Estimates for ideal, clean interfaces

[ML-estimated r2SCAN+rVV10] Ni(111) (Fm-3m)/ZrNi3(10-11) (P63/mmc): work per unit area to separate the interface into two free surfaces = 4.12 J m-2
[ML-estimated r2SCAN+rVV10] PaAs(100) (Fm-3m)/Cu2ZnSnSe4(100) (I-4) (remark: this method failed a lab check: work of separation): work per unit area to separate the interface into two free surfaces = 1.41 J m-2
[ML-estimated r2SCAN+rVV10] R-3m Pt2Te3(0001) on P63/mmc ZrNi3(0001): work per unit area to separate the interface into two free surfaces = 1.86 J m-2
[ML-estimated r2SCAN+rVV10] GeO2(101) (P42/mnm)/C(111) (Fd-3m): work per unit area to separate the interface into two free surfaces = 4.94 J m-2
[ML-estimated r2SCAN+rVV10] Dy(0001) (P63/mmc)/Ti2GaC(0001) (P63/mmc): work per unit area to separate the interface into two free surfaces = 3.21 J m-2
[ML-estimated r2SCAN+rVV10] NiMnSb(111) (F-43m)/SrS(100) (Fm-3m) (remark: this method failed a lab check: work of separation): work per unit area to separate the interface into two free surfaces = 0.92 J m-2
[ML-estimated r2SCAN+rVV10] FeNi(101) (P4/mmm)/Co(110) (Fm-3m): work per unit area to separate the interface into two free surfaces = 4.51 J m-2
[ML-estimated r2SCAN+rVV10] Bi2O2Se(112) (I4/mmm)/CaBr2(100) (Pnnm): work per unit area to separate the interface into two free surfaces = 0.22 J m-2